ML-r2SCAN+U gives monoclinic ZrCuCa2O6 (P21/c) (remark: without LO-TO splitting) a highest optical phonon frequency at Γ of 704 1/cm. ML-r2SCAN+U gives orthorhombic Mo2SrO6 (Pbcn) (remark: without LO-TO splitting) a highest optical phonon frequency at Γ of 843 1/cm. ML-r2SCAN meta-GGA gives Na3Li9SbP3O16 (Cc) (remark: without LO-TO splitting) a highest optical phonon frequency at Γ of 1075 1/cm. ML-r2SCAN+U predicts that tetragonal CrAcBaO4 (I4mm) (remark: without LO-TO splitting) has a highest optical phonon frequency at Γ of 572 1/cm. ML-r2SCAN+U predicts that orthorhombic GaCrAlTaO8 (Cmmm) (remark: without LO-TO splitting) has a highest optical phonon frequency at Γ of 845 1/cm. ML-r2SCAN meta-GGA gives monoclinic ZrBi2CaS6 (C2) (remark: without LO-TO splitting) a highest optical phonon frequency at Γ of 314 1/cm. ML-r2SCAN meta-GGA predicts that trigonal CdAg2GeS4 (P321) (remark: without LO-TO splitting) has a highest optical phonon frequency at Γ of 392 1/cm. ML-PBEsol+U predicts that triclinic MnMgCa10F24 (P-1) (remark: without LO-TO splitting) has a highest optical phonon frequency at Γ of 450 1/cm. ML-r2SCAN+rVV10 gives KInTe2 (C2/c) (remark: without LO-TO splitting) a highest optical phonon frequency at Γ of 184 1/cm. ML-r2SCAN meta-GGA predicts that hexagonal Be6SiSn3Ge2N12 (P-6m2) (remark: without LO-TO splitting) has a highest optical phonon frequency at Γ of 970 1/cm. ML-r2SCAN meta-GGA gives orthorhombic C8H14O10 (Amm2) (remark: without LO-TO splitting) a highest optical phonon frequency at Γ of 3399 1/cm. ML-r2SCANh gives monoclinic PdGeSeS2 (C2/m) (remark: without LO-TO splitting) a highest optical phonon frequency at Γ of 413 1/cm. ML-HSEsol gives orthorhombic CaGaBrCl4 (Pnma) (remark: without LO-TO splitting) a highest optical phonon frequency at Γ of 387 1/cm. ML-r2SCAN meta-GGA gives monoclinic HgCaO2 (Cc) (remark: without LO-TO splitting) a highest optical phonon frequency at Γ of 618 1/cm. ML-r2SCAN+rVV10 gives triclinic Ag2Ga2Ge2Te3S3O (P-1) (remark: without LO-TO splitting) a highest optical phonon frequency at Γ of 573 1/cm. ML-r2SCAN meta-GGA predicts that monoclinic TaHfLaO6 (P21/m) (remark: without LO-TO splitting) has a highest optical phonon frequency at Γ of 821 1/cm. ML-r2SCAN meta-GGA gives triclinic CoFe3Mn3O10 (P-1) (remark: without LO-TO splitting) a highest optical phonon frequency at Γ of 649 1/cm. ML-r2SCAN meta-GGA gives cubic RhVAs (F-43m) (remark: without LO-TO splitting) a highest optical phonon frequency at Γ of 243 1/cm. ML-r2SCAN meta-GGA gives trigonal Sc6Se5O8 (P-3m1) (remark: without LO-TO splitting) a highest optical phonon frequency at Γ of 659 1/cm. ML-r2SCAN+rVV10 predicts that trigonal Ga3Te2 (P-3m1) (remark: without LO-TO splitting) has a highest optical phonon frequency at Γ of 258 1/cm. ML-r2SCAN+rVV10 gives H4SeSO8 (P1) (remark: without LO-TO splitting) a highest optical phonon frequency at Γ of 3481 1/cm. ML-r2SCAN+rVV10 predicts that triclinic LaSi7AuSe7S9 (P-1) (remark: without LO-TO splitting) has a highest optical phonon frequency at Γ of 601 1/cm. ML-r2SCAN meta-GGA gives tetragonal Cd2AgTlO4 (P4/mmm) (remark: without LO-TO splitting) a highest optical phonon frequency at Γ of 503 1/cm. ML-r2SCAN+rVV10 predicts that monoclinic PrK3P2S8 (C2/c) (remark: without LO-TO splitting) has a highest optical phonon frequency at Γ of 612 1/cm. ML-r2SCAN+rVV10 gives Zn2SnSe4 (I-4) (remark: without LO-TO splitting) a highest optical phonon frequency at Γ of 239 1/cm. ML-r2SCAN+rVV10 predicts that InGaSb2S6 (I-4) (remark: without LO-TO splitting) has a highest optical phonon frequency at Γ of 366 1/cm. ML-r2SCAN meta-GGA predicts that monoclinic Rb2Si2Ir2O9 (C2/m) (remark: without LO-TO splitting) has a highest optical phonon frequency at Γ of 1006 1/cm. ML-r2SCAN meta-GGA gives monoclinic B2Se3 (Cc) (remark: without LO-TO splitting) a highest optical phonon frequency at Γ of 718 1/cm. ML-HSE06 hybrid DFT predicts that monoclinic TaCdBaN3 (Cc) (remark: without LO-TO splitting) has a highest optical phonon frequency at Γ of 913 1/cm. ML-r2SCAN+U predicts that triclinic Ca7Cr4O24As2 (P1) (remark: without LO-TO splitting) has a highest optical phonon frequency at Γ of 997 1/cm. ML-HSE06 hybrid DFT predicts that Al2Si2O7 (C2/c) (remark: without LO-TO splitting) has a highest optical phonon frequency at Γ of 1160 1/cm. ML-HSE06 hybrid DFT gives tetragonal HfSrB2Sb2O11 (P42/mnm) (remark: without LO-TO splitting) a highest optical phonon frequency at Γ of 1127 1/cm.